RbBa4CuTa2Nb4O20 in Pm, no. 6 by ML-r2SCAN + spin-orbit coupling => VB spin-splitting coefficient α 0.0911 eV Å
Na3Sr2EuBiSb2 in Amm2, no. 38 by ML-r2SCAN + spin-orbit coupling => VB spin-splitting coefficient α 0.1765 eV Å
Ba8Hf6O19(O2) in P6_3cm, no. 185 by ML-r2SCAN + spin-orbit coupling => VB spin-splitting coefficient α 0.0495 eV Å
Li2YLuSe4 (lithium yttrium lutetium selenide) in P2/m, no. 10 by ML-r2SCAN + spin-orbit coupling => VB spin-splitting coefficient α 0.0000 eV Å
Ca4HfN4 in P-1 by ML-r2SCAN + spin-orbit coupling => VB spin-splitting coefficient α 0.0000 eV Å
MgPtF6 (magnesium platinum fluoride) in P-31c, no. 163 by ML-r2SCAN + spin-orbit coupling => VB spin-splitting coefficient α 0.0000 eV Å
Sr3CaSe2S2 in P21 by ML-r2SCAN + spin-orbit coupling => VB spin-splitting coefficient α 0.0721 eV Å
Cs2BeS2 (cesium beryllium sulfide) in P2_1/c, no. 14 by ML-r2SCAN + spin-orbit coupling => VB spin-splitting coefficient α 0.0000 eV Å
C15H14BrNO2 in P-1 by ML-r2SCAN + spin-orbit coupling => VB spin-splitting coefficient α 0.0000 eV Å
C12H9BrP4O in P-1, no. 2 by ML-r2SCAN + spin-orbit coupling => VB spin-splitting coefficient α 0.0000 eV Å
Li4ThW4O16 (lithium thorium tungsten oxide) in I4_1/a, no. 88 by ML-r2SCAN + spin-orbit coupling => VB spin-splitting coefficient α 0.0000 eV Å
C4H14Cl6N8S2Si in P-1, no. 2 by ML-r2SCAN + spin-orbit coupling => VB spin-splitting coefficient α 0.0000 eV Å